Estimates, from a fitted model

Columns: ML-estimated band gap [electron-volts]; ML-estimated Young's modulus [GPa]; ML-estimated highest zone-center phonon frequency [cm⁻¹]; ML-estimated formation enthalpy [eV per atom]; ML-estimated volume modulus [GPa]
K2Ag3Sb3Se4.2S2.8, 1.8 28.6 298 -0.48 23.7
GdMg2H7Pd, 1.5 99 1490 -0.44 64
Ca3Li2V2Cl4O7 (C2/m), 3.4 55 943 -2.7 42.9
Cu2ZnSn0.6Ge0.4S4, 1.7 82 379 -0.58 76
Gd3.4Sm0.6TiSe4O4, 0.41 95 559 -2.8 82
LiZn2BF2O3, 5.4 77 1346 -2.5 62
Sr6In32S21, 1.1 49.9 254 -0.77 38.9
Zn2Mo0.92Nb0.08SeO7, 4.2 54 963 -1.7 41.4
GaAs0.62P0.38 (F-43m), 1.9 122 358 -0.46 80
CuNd2O6Pt, 1.6 144 641 -2.3 161
SrLu2BeS5, 2.8 94 523 -2.1 71
KSb(SeO4)2, 4.0 43.0 912 -1.3 25.8
Ga0.49Al0.51As0.28Sb0.72, 1.2 84 347 -0.32 62
Cs0.1784Rb0.7136Ga5.503Se7.605, 2.3 43.5 305 -0.9 30.1
Tl2Zn3Se4, 2.0 45.1 230 -0.65 33.4
Mn0.99Sn0.01O, 3.8 146 308 -2.0 152